A fitted model's guesses for materials that may not exist (not simulated directly)

We ran an ML model of the study of a defect (r²SCAN, against HSE06's band edges, with one trapped carrier's self-interaction removed) on a Zn_{i} center in ordered Ga0.2Al0.8N (Cmc2_1, orthorhombic) (remark: further charges may be stable) and found that its E_form (mid-gap Fermi level, growth conditions favoring the defect) is 5.37 eV.